Estimates, from a fitted model

# ML-estimated average volume per atom [Å³ per atom]; ML-estimated bulk modulus K [GPa]; ML-estimated elastic modulus [GPa]; ML-estimated heat conductivity [W/(m K)]; ML-estimated Debye temperature [K]
cubic Ir₂Ni₁₅S₁₅ (Pm3̄m) is 14.08 121 141 7.9 370
Cs2Zn5As4 is 24.4 36.7 61 1.31 238
Zr3SnI12Br2 is 40.3 11.9 17.6 0.459 115
Ta₃LiCa₄O₁₂ is 12.31 127 171 2.05 453
Ca₂SiF₂O₃ is 12.59 88 117 2.93 535
Ti₂Na₅Si₂AsO₁₃ is 12.44 78 111 1.94 526
AlCl₄KO₆S₃ is 21.1 12.2 19.0 1.50 214
ZnSr₂SiO₅ is 13.12 103 137 2.02 449
Bi₄Al₃TbO₁₂ is 13.08 106 138 1.53 362
Lu₃Si₇Mo is 16.83 123 209 11.6 437
CaBaF₄ is 16.40 63 78 3.33 351
Zr5MgSn3 is 21.9 101 152 8.1 314
La2GaN3 is 15.61 125 158 3.28 386
Ti₄Zn₁.₉₆Cu₀.₀₄O is 14.14 151 196 5.5 429
Ca₂K₂Si₆O₁₅ is 13.93 65 88 1.98 504
LaSiNS₂ is 20.1 60 80 2.35 320
Na₂SeBO₄F₃ is 12.86 29.9 42.2 1.38 325
MnSnI6 is 39.6 12.3 19.4 0.62 117
GePH8C5SeO3 is 11.62 14.0 19.6 1.74 268
PrSiPd₂ is 18.88 106 88 12.6 230
RbSm3Eu6Fe3H28 is 11.80 44.1 74 2.58 325
In5Br8 is 33.4 14.8 17.5 0.55 123
C₆H₆Te₆Se is 18.50 12.2 16.4 2.37 166
TaBa₂TeH₆Cl₅ is 20.0 23.3 27.0 0.96 185